These calculated values have been blurred a little, so none is exact.

With approximate r2SCAN with HSE06 band edges, the Schottky barrier to the conduction band for AgZn on top of CdZnTe2(110) (remark: this method failed its lab check) is 0.80 eV.
In this work, the donor level (+1/0) above Ev for a nitrogen dopant on an oxygen site adjacent to a titanium dopant on a gallium site in beta-Ga2O3 at the approximate r²SCAN level is about 1.09 eV.
With the approximate r2SCAN (VASP, relaxed) functional, the impurity segregation energy from the bulk for B for Si in plane 3 (site 2, with 4 Si as neighbours) at a contact of amorphous Ti0.50Si0.50 on Si, sample 26 works out to about -0.98 eV.
Approximate r2SCAN+rVV10 predicts the work of separation per unit area for C2/c SrSiO3(11-1) on I4/mmm KAgO(110) to be about 0.01 J/m².
According to approximate r²SCAN, the segregation energy from bulk Ge for arsenic replacing germanium or silicon at the interface of Si0.5Ge0.5 grown on (001)-oriented germanium (0.78×10¹⁴ per cm²) (remark: the alloy is an ordered stand-in) equals about -0.13 eV.
For reference, the approximate r²SCAN grain boundary segregation energy for the lowest-energy site for Cl in the Au matrix (T = 400 K) is -0.66 eV.
The approximate HSE06 with spin–orbit coupling result for the Ev(Hg0.3125Mg0.6875Se) - Ev(Al0.25Ga0.75Sb) of HgMgSe (Hg fraction 0.3125)/AlGaSb (Al fraction 0.25), strained to CdSe (110) is -1.40 eV.
What does approximate HSE give for the metastable triple donor level (+3/+2) below Ec of C on N's site next to a vacancy of Ga in wurtzite GaN (P63mc) (remark: C_N–v_Ga(+2) can rearrange into a lower defect; C_N–v_Ga can rearrange into a lower defect)? about 2.96 eV.
The approximate r2SCAN+rVV10 with HSE06 band edges prediction for the Ec(PtSTe) - Ec(HfSSe) of PtSTe on HfSSe is 1.21 eV.
Result for the cubic Y2O3(110)/cubic CsPbBr3(110) interface, approximate r2SCAN+rVV10 with HSE06 band edges level, Ev(Y2O3) - Ev(CsPbBr3): -2.08 eV.
The predicted upper limit of the migration energy for three-dimensional diffusion for C migration by the interstitial mechanism in Si3N4 (P63/m, β-phase, charge -2), using approximate r²SCAN, is 2.3 eV.
The upper limit of the migration energy for three-dimensional diffusion for F migration by the interstitial mechanism in WSe2 (P63/mmc, bulk 2H, charge -1) (remark: r2SCAN's barrier changed by -0.10 eV from the smaller supercell to the larger, so it may not be converged in the cell's size), according to approximate r²SCAN, is 4.2 eV.
In the approximate HSE description of interstitial sulfur diffusion in bixbyite Sc2O3 (Ia-3, q=-2) (remark: In r2SCAN a form with the displaced host atom further from the guest, or the host further rearranged, lies up to 1.1 eV below the lowest compact form), the migration energy (Em) for three-dimensional transport is about 1.75 eV.
In this work, the migration energy in the (-1 0 2) plane for interstitial magnesium diffusion in monoclinic HfO2 (P21/c, q=+2) at the approximate r²SCAN level is about 2.84 eV.
Method: approximate r2SCAN+rVV10 with HSE06 band edges; property: Ev(phosphorene) - Ev(InOBr); structure: InOBr/phosphorene bilayer (remark: this method failed a lab check: barrier for holes); value: about 2.89 eV.
In this work, the dopant–vacancy binding energy (positive for a bound pair) for vacancy-mediated rhenium diffusion on the molybdenum sublattice in bcc Mo (Im-3m) at the approximate r²SCAN level is about 0.26 eV.
Modelling ZnCdTe (Zn fraction 0.8125)/ZnTe, strained to ZnTe (001) with approximate HSE06 with spin–orbit coupling, one finds that the Ev(Zn0.8125Cd0.1875Te) - Ev(ZnTe) is -0.03 eV.
